Wherever a method is named below, the value is a machine-learned estimate of what it would give, not a calculation or measurement. Some random noise has been added.

With exchange and correlation described by surrogate HSE, the complex binding energy (energy cost of separating the pair) for neutral defects for a pair made of the Mo interstitial and La at a substitutional site in α-germanium is about 1.94 eV.
The predicted association energy (positive if bound) for neutral defects for a substitutional barium impurity next to a substitutional cobalt impurity in diamond cubic elemental silicon, using surrogate HSE, is 1.28 eV.
Evaluating the complex binding energy (neutral defects, > 0 is attractive) for Mn on Ge's site next to interstitial Zr in zinc-blende SiGe (F-43m, an ordered alloy) with surrogate HSE gives about 2.58 eV.
The table lists the surrogate HSE binding energy (positive if they attract) (between neutral defects) for Be on Si's site next to Pt on Si's site in diamond cubic Si (Fd-3m) as 0.98 eV.
For the association energy (neutral defects, energy released on pairing) for a complex of a Zr interstitial and a B interstitial (Zr$_\text{i}$–B$_\text{i}$) in zincblende Si$_{0.5}$Ge$_{0.5}$ (F$\bar{4}$3m, No. 216, compositionally ordered alloy), the surrogate HSE value is about 2.06 eV.
In this work, the incremental binding energy (separate cluster and interstitial minus the combined complex, all neutral) for the defect in diamond-cubic germanium made by adding the sodium interstitial to a complex of one vacancy and one Se on adjoining lattice sites at the surrogate HSE level is 1.5 eV.
Our surrogate HSE estimate of the attachment energy (one extra neutral interstitial joining a neutral cluster, positive if bound) for the complex formed when interstitial lithium joins the dopant-decorated vacancy S2V in diamond-cubic Ge (Fd-3m) is 1.9 eV.
The binding energy Eb (neutral defects, positive = bound) that surrogate HSE assigns to Pd on Ge's site next to Ru on Ge's site in diamond-cubic Ge (Fd-3m) is about 0.4 eV.
Turning to the B–Al complex (B_Ge–Al_Ge) in zinc blende GeSi (compositionally ordered alloy), the surrogate HSE binding energy (positive if they attract) (between neutral defects) amounts to 0.3 eV.
Going by surrogate HSE, the binding energy E$_{b}$ (neutral pair from neutral constituents, energy released on pairing) for interstitial Li next to interstitial W in diamond cubic Si (Fd-3m) should be 0.9 eV.
[surrogate HSE] The binding energy of the complex for neutral pair from neutral constituents (positive if bound) for the Cl–Ag complex (Cl_i–Ag_i) in Si is about 1.0 eV.
Checked the surrogate HSE association energy (neutral defects, isolated defects minus complex) for the Cu interstitial complexed with a N substitutional on Si (Cu$_\text{i}$–N$_\text{Si}$) in zinc-blende Si$_{0.5}$Ge$_{0.5}$ (long-range-ordered alloy) and got 1.1 eV.
Note on an Ag–Ni defect pair (Ag_i–Ni_i) in Ge: binding energy (positive if they attract) (between neutral defects) with surrogate HSE is 0.9 eV.
The surrogate HSE functional places the association energy (positive = bound) for neutral pair from neutral constituents for F on Ge's site next to interstitial N in zinc-blende SiGe (F-43m, an ordered alloy) at 3.8 eV.
In this work, the pair binding energy (positive if bound) for neutral defects for the Sc_Ge–Mg_Ge pair in zinc-blende Si0.5Ge0.5 (ordered arrangement of the alloy atoms) at the surrogate HSE level is about 0.9 eV.
